Q: What does ML-r2SCAN meta-GGA give for Hg dissolved in Co (hcp) at 400 K?
A: The free energy of grain boundary segregation is -0.66 eV.

Q: What does ML-r2SCAN meta-GGA give for the (0001) rhombohedral Au3AlCo8Fe4 surface in #160?
A: The work function is 4.69 eV.